A fitted model's guesses for known or invented materials

Formula & Space group & Case & Method & Remark & Defect formation enthalpy with the Fermi energy at midgap [eV] \\
\hline
In7AlP8 & No. 216 & Si_Al, growth conditions most conducive to defect formation & ML-r2SCAN+rVV10 with HSE06 band edges & further charges may be stable & 0.25 \\
ScPtSb & No. 216 & Sn_Sb, growth conditions most conducive to defect formation & ML-r2SCAN with HSE06 band edges & further charges may be stable & -0.69 \\